# ML estimates for real and hypothetical materials

## Au (111) on a B-terminated VB₂ (0001) substrate
ML-r²SCAN+rVV10 results
remark: this method failed a lab check
work of separation (WoS): 2.3 J m-2

## Ni11 Sb1 in P-3m1, No. 164, (0001) face
ML-r2SCAN meta-GGA results
surface energy per unit area: 1.3 J m-2

## B6 Li1 N1 in Pm-3n, No. 223
ML-GW (G0W0@r²SCAN) results
predicted energy band gap: 2.9 eV

## CsF (caesium fluoride) in I4₁/amd, No. 141
ML-HSE06 hybrid DFT results
predicted energy band gap: 7.3 eV